Surrogate-model predictions

| compound | system | theory | binding energy (positive if they attract) (Fermi level at the host's own trapped hole's level) [eV] |
|---|---|---|---|
| polar orthorhombic HfO2 | nearest-neighbor pair of a tungsten atom occupying a hafnium site and barium at a hafnium site | surrogate HSE06 | -0.13 |